At the ML-HSE level, scandium replacing sulfur (Sc_S) in Ge₃Ir₂S₃ (R3̄) (remark: further charges may be stable) shows a trap level E_t − E_v (0/−) of 0.30 eV.
At the ML-HSE level, B on O's site in Ba2TiO4 (P21/c) (remark: further charges may be stable) shows a trap level E_t − E_v (0/−) of 3.79 eV.
At the ML-DD-RSH-CAM level, As vacancy in CsSnAs (C2/m) (remark: further charges may be stable) shows a trap level E_t − E_v (0/−) of 0.53 eV.
At the ML-r2SCAN+rVV10 with HSE06 band edges level, a carbon monovacancy (V_C) in carbon disulfide (CS₂) (P3̄m1) (remark: further charges may be stable) shows a trap level E_t − E_v (0/−) of 1.30 eV.
At the ML-r2SCAN+rVV10 with HSE06 band edges level, arsenic replacing sulfur (As_S) in palladium thiophosphate (Pd₃P₂S₈) (P3̄m1) (remark: further charges may be stable) shows a trap level E_t − E_v (0/−) of 1.15 eV.
According to ML-DD-RSH-CAM, a sulfur monovacancy (V_S) in Al₂TeS₂ (I4₁md) (remark: further charges may be stable) has a trap level E_t − E_v (0/−) of 3.05 eV.
According to ML-r2SCAN with HSE06 band edges, arsenic replacing selenium (As_Se) in Nb₂Pd₃Se₈ (Pbam) (remark: further charges may be stable) has a trap level E_t − E_v (0/−) of 0.40 eV.
According to ML-HSE, vanadium replacing lanthanum in La₃CuSnSe₇ (P6₃) (remark: further charges may be stable) has a trap level E_t − E_v (0/−) of 0.83 eV.
According to ML-r2SCAN with HSE06 band edges, lithium replacing calcium (Li_Ca) in CaSi(BO₃)₂ (R3̄) (remark: further charges may be stable) has a trap level E_t − E_v (0/−) of 1.82 eV.
According to ML-DD-RSH-CAM, a bismuth monovacancy (V_Bi) in LiScRhBi (F4̄3m) (remark: further charges may be stable) has a trap level E_t − E_v (0/−) of 0.19 eV.
According to ML-HSE, lead replacing tellurium (Pb_Te) in SnTe₃O₈ (Ia3̄) (remark: further charges may be stable) has a trap level E_t − E_v (0/−) of 1.44 eV.
According to ML-HSE, nitrogen replacing selenium (N_Se) in Mg₅Se₄S (Immm) (remark: further charges may be stable) has a trap level E_t − E_v (0/−) of 0.15 eV.
At the ML-DD-RSH-CAM level, a tellurium monovacancy (V_Te) in Ag₂SnTeSe₂ (Cmc2₁) (remark: further charges may be stable) shows a trap level E_t − E_v (0/−) of 0.73 eV.
According to ML-r2SCAN+rVV10 with HSE06 band edges, nitrogen replacing tellurium (N_Te) in Cu₂MgGeTe₄ (I4̄2m) (remark: further charges may be stable) has a trap level E_t − E_v (0/−) of 0.04 eV.
At the ML-r2SCAN with HSE06 band edges level, indium replacing germanium (In_Ge) in Ba₃GeO₅ (P2₁) (remark: further charges may be stable) shows a trap level E_t − E_v (0/−) of 1.07 eV.
At the ML-DD-RSH-CAM level, a phosphorus monovacancy (V_P) in BaCaZnP₂ (Cmc2₁) (remark: further charges may be stable) shows a trap level E_t − E_v (0/−) of 1.24 eV.
At the ML-DD-RSH-CAM level, Te vacancy in Zn4TeS3 (P-43m) (remark: further charges may be stable) shows a trap level E_t − E_v (0/−) of 2.45 eV.
At the ML-r2SCAN+rVV10 with HSE06 band edges level, a silver monovacancy (V_Ag) in Ag₂S₂O₅ (P2₁/m) (remark: further charges may be stable) shows a trap level E_t − E_v (0/−) of 0.90 eV.
At the ML-DD-RSH-CAM level, an oxygen monovacancy (V_O) in YMo₂BiO₉ (C2/c) (remark: further charges may be stable) shows a trap level E_t − E_v (0/−) of 4.79 eV.
According to ML-r²SCAN, iron replacing hafnium (Fe_Hf) in o-hafnium oxide (Pca2₁) (remark: further charges may be stable) has a trap level E_t − E_v (0/−) of 1.14 eV.
According to ML-r2SCAN with HSE06 band edges, magnesium replacing gallium (Mg_Ga) in YLu₃Al₂Ga₆O₁₈ (Cm) (remark: further charges may be stable) has a trap level E_t − E_v (0/−) of 1.24 eV.
According to ML-r2SCAN with HSE06 band edges, a copper monovacancy (V_Cu) in CaCu₂GeS₄ (I4̄2m) (remark: further charges may be stable) has a trap level E_t − E_v (0/−) of 0.12 eV.
At the ML-r2SCAN with HSE06 band edges level, P on Si's site in Pd3SiO8 (P3221) (remark: further charges may be stable) shows a trap level E_t − E_v (0/−) of 2.13 eV.
According to ML-r2SCAN with HSE06 band edges, F on S's site in Sr2P2S6 (P21/c) (remark: further charges may be stable) has a trap level E_t − E_v (0/−) of 1.99 eV.
According to ML-r2SCAN with HSE06 band edges, nickel replacing silicon (Ni_Si) in SrSi₄O₉ (P321) (remark: further charges may be stable) has a trap level E_t − E_v (0/−) of 2.13 eV.
According to ML-HSE, interstitial Sr in SrAl4O7 (C2/c) (remark: further charges may be stable) has a trap level E_t − E_v (0/−) of 5.70 eV.
According to ML-r2SCAN with HSE06 band edges, nickel replacing boron (Ni_B) in orthorhombic praseodymium borate (remark: further charges may be stable; 4f levels left out) has a trap level E_t − E_v (0/−) of 2.01 eV.
According to ML-HSE, Mg on In's site in Cu2In2SeS3 (C2) (remark: further charges may be stable) has a trap level E_t − E_v (0/−) of 0.05 eV.
At the ML-HSE level, calcium replacing sodium (Ca_Na) in β-sodium borohydride (P4₂/nmc) (remark: further charges may be stable) shows a trap level E_t − E_v (0/−) of 7.45 eV.
At the ML-r2SCAN+rVV10 with HSE06 band edges level, germanium replacing antimony (Ge_Sb) in SbSiAs₄Te₃ (P3̄) (remark: further charges may be stable) shows a trap level E_t − E_v (0/−) of 0.06 eV.
According to ML-DD-RSH-CAM, nitrogen replacing selenium (N_Se) in BaCu₂GeSe₄ (P3₁21) (remark: further charges may be stable) has a trap level E_t − E_v (0/−) of 0.93 eV.
At the ML-HSE level, a nitrogen monovacancy (V_N) in CaSi₇N₁₀ (Pc) (remark: further charges may be stable) shows a trap level E_t − E_v (0/−) of 3.37 eV.